The numbers that follow are not calculations or measurements: all are machine-learned estimates of what the specified method would give. Some random noise has been added.

This section concerns As on Si's site next to interstitial Fe in diamond cubic Si (Fd-3m), whose binding energy (positive if they attract) (between neutral defects) in estimated HSE06 is about 0.3 eV.
Using estimated HSE06, we find that the association energy (positive = bound) for neutral defects for As on Ge's site next to Li on Si's site in zinc-blende SiGe (F-43m, an ordered alloy) is about 1.8 eV.
Using estimated r2SCAN, we find that the best-site segregation energy for the tungsten interstitial where Zr5Ge3 (Mn5Si3 type) meets Si(100) (remark: an idealized interface) is -2.90 eV.
Within the estimated r2SCAN+rVV10 approximation, the interfacial work of separation for the Sc(0001)/B-terminated aluminium diboride-structured ZrB2(0001) interface after the addition of 8.2e14 atoms/cm² of oxygen (remark: this method has passed no lab check, and failed one on pairs that react) takes the value about 7.4 J/m^2.
Estimated interstitial-to-cluster binding energy for diamond-cubic Ge (Fd-3m) containing cobalt at an interstitial site attached to a complex of one vacancy and two P on adjoining lattice sites (remark: all defects neutral) (estimated HSE06): 3.9 eV.
Based on estimated HSE06, the binding energy (energy cost of separating the pair) for neutral defects for Re replacing Ce neighboring Sr replacing Ce in ceria (CeO₂) (Fm3̄m, no. 225) is estimated at 1.36 eV.
Result for Re on Al's site next to interstitial Nb in wurtzite AlN (P63mc), estimated HSE06 level, binding energy (positive if they attract) (between neutral defects): 2.3 eV.
For interstitial Cl next to interstitial Ni in diamond cubic Si (Fd-3m), the binding energy of the complex for neutral defects (positive if bound) expected from estimated HSE06 is about 0.7 eV.
